| Compound | Symmetry | Method | Coefficient of direct absorption for 589 nm light [per μm] |
|---|---|---|---|
| CsK2Be6(BO3)5 | P-1 | ML-r²SCAN shifted to the HSE06 gap | 0 |